Rough figures, taken from calculations and perturbed at random.

The approximate HSE06 hybrid DFT data give the pairing energy for N_O^5+ + Sr_Zr^0 → (N_O–Sr_Zr)^5+ (energy released on pairing) for the (Sr_Zr–N_O) defect complex in monoclinic ZrO2 (remark: N_O–Sr_Zr(+5) may not be converged; the host may rearrange around Sr_Zr(0)) as 1.66 eV.
Based on approximate HSE06 hybrid DFT, the metastable (2-/3-) triple acceptor level below the conduction band for the (C_O–Al_Si) defect complex in quartz (SiO2) (No. 154) (remark: Al_Si–C_O(-3) has rearranged away from the named sites; Al_Si–C_O(-3) may not be converged) is estimated at 1.91 eV.
Density functional theory with approximate r2SCAN (VASP, relaxed) puts the ΔSBH for electrons for As substituting for Si in the amorphous Ti0.50(Si,Ge)0.50 contact film on Si0.5Ge0.5 (site 7 with 7 Ti, 2 Ge and 1 Si neighbors, wide sample 3) at 0.0 eV.
Approximate HSE06 hybrid DFT | Sn in place of Ge at the interface of GaAs on Ge(001) (1.55×10¹⁴ per cm²) | ΔE_seg (bulk Ge → interface) | about -0.25 eV
Here the energy barrier for migration within the (0 0 1) plane for Co migration by the interstitial mechanism in WSe2 (P63/mmc, bulk 2H, charge 0, unpaired electrons: 1) (remark: At the lowest form or the saddle a carrier is only weakly bound, and spreads over much of the supercell) is given by approximate HSE06 hybrid DFT as 0.41 eV.
The pairing energy for Be_In^- + H_i^+ → (Be_In–H_i)^0 (energy released on pairing) for Be on In's site next to interstitial H in zinc-blende InP (F-43m), according to approximate HSE06 hybrid DFT, is 0.39 eV.
With approximate r2SCAN meta-GGA, the migration barrier in all three dimensions for migration of the H interstitial in bcc Ta is 0.19 eV.
For reference, the approximate r2SCAN meta-GGA (2+/+) double donor level above the valence band for the (Si_Sc–N_O) defect complex in cubic Sc2O3 is 1.47 eV.
When Al on Hf's site next to Si on Hf's site in monoclinic HfO2 (P21/c) is treated with approximate HSE06 hybrid DFT, the pairing energy for Al_Hf^- + Si_Hf^0 → (Al_Hf–Si_Hf)^- (energy released on pairing) is 0.88 eV.
Approximate HSE06 hybrid DFT | the (Ta_Hf–Sn_Hf) defect complex in baddeleyite-type HfO2 | pairing energy for Fermi level at the host's own trapped hole's level (energy released on pairing) | about 0.05 eV
Approximate r2SCAN+rVV10 with HSE06 band edges | the F-43m BP (110)/Pa-3 PtP2 (110) heterointerface | barrier height for holes going from BP to PtP2 | about -0.1 eV
Within approximate HSE06 with spin–orbit coupling, the barrier height for holes going from Si0.0625Ge0.9375 to Si0.53125Ge0.46875 for Si0.0625Ge0.9375/Si0.53125Ge0.46875 on Si0.25Ge0.75(001) comes to about 0.21 eV.
